Approximate values: calculated results with some random noise added.

When the Ge_Ga-V_N associate in hexagonal gallium mononitride is treated with approximate r²SCAN, the charge-state transition level (2+/1+) referenced to the VBM is 1.74 eV.
The value we adopt for the approximate r²SCAN E_seg (relative to bulk In0.25Ga0.75As) of N incorporated on the As sublattice at the In0.25Ga0.75As-on-GaAs(001) interface (0.78×10¹⁴ per cm²) is about 0.1 eV.
The conduction band offset of the top layer with respect to the bottom layer for 1L-PdS2/1L-MoSe2, according to approximate r2SCAN+rVV10 with HSE06 band edges, is about -0.5 eV.
Modelling the ZnO(10-10)/GaS(0001) interface with approximate r2SCAN+rVV10 with HSE06 band edges, one finds that the valence band offset of the film with respect to the substrate is about -0.6 eV.
With approximate r²SCAN, the E_seg (relative to bulk Si0.5Ge0.5) for B in place of Ge or Si at the interface of Si0.5Ge0.5 on Si(111) (1.95×10¹⁴ per cm²) (remark: the alloy is an ordered stand-in) is 0.02 eV.
The entry for the La_Zr-N_O associate in hafnium zirconate (Pc, an ordered alloy) records the approximate r²SCAN relative energy of the most stable configuration found at 4.02 Å separation (q = -2, closest pair set to zero) as about -0.19 eV.
